Estimated by a model fitted to DFT

tetragonal SrHBr(001) on top of Nowotny–Juza LiZnP(110); surrogate r2SCAN+rVV10; ideal work of separation (W_sep): 0.2 J m⁻²
hexagonal TaSi2(10-10) on top of tetragonal CuGaS2(110); surrogate r2SCAN+rVV10 (remark: this method failed a lab check: work of separation); ideal work of separation (W_sep): 1.7 J m⁻²
tetragonal Ba2Nb5O9(001) on top of orthorhombic PrScO3(101); surrogate r2SCAN+rVV10 (remark: this method failed a lab check: work of separation); ideal work of separation (W_sep): 2 J m⁻²
L12 ThRh3(100) on top of monoclinic Co2Al9(001); surrogate r2SCAN+rVV10; ideal work of separation (W_sep): 6 J m⁻²
CrSi2-type NbGe2(10-10) on top of CaCu5-type YCo5(10-10); surrogate r2SCAN+rVV10; ideal work of separation (W_sep): 4 J m⁻²
TiO2(110) (brookite structure) with a K(110) overlayer; surrogate r2SCAN+rVV10 (remark: this method failed a lab check: a work of adhesion's change between two substrates); separation work: 1.3 J m⁻²
cubic ZrRu(100) on top of orthorhombic TiSi(210); surrogate r2SCAN+rVV10; ideal work of separation (W_sep): 4.1 J m⁻²
Fm-3m RbI(100) on Pm-3m RbGeI3(100); surrogate r2SCAN+rVV10; ideal work of separation (W_sep): 0.2 J m⁻²
monoclinic Hf2Te(100) on top of hexagonal Pt2B(0001); surrogate r2SCAN+rVV10; ideal work of separation (W_sep): 3.1 J m⁻²
orthorhombic VB(010) on top of orthorhombic AgCu2PS4(010); surrogate r2SCAN+rVV10 (remark: this method failed a lab check: work of separation); ideal work of separation (W_sep): 2.8 J m⁻²
Pm-3m ScAl3(100) on Pm-3n Nb3Sn(100); surrogate r2SCAN+rVV10; ideal work of separation (W_sep): 3.6 J m⁻²
face-centered cubic Pd(111) on top of hexagonal ScB2(11-20); surrogate r2SCAN+rVV10; ideal work of separation (W_sep): 4.7 J m⁻²